# Surrogate-model predictions for known or invented materials (not calculations)

1. LiGaSe2 (space group #122), native Li interstitial, Δμ at the growth limit of lowest defect ΔH_f: ML-r²SCAN with HSE06 band edges (remark: further charges may be stable) defect formation energy at mid-gap 0.42 eV
2. BaMo6O10 (space group Pnma), Mo vacancy, in the growth that favours it most: ML-r²SCAN with HSE06 band edges (remark: further charges may be stable) defect formation energy at mid-gap 1.85 eV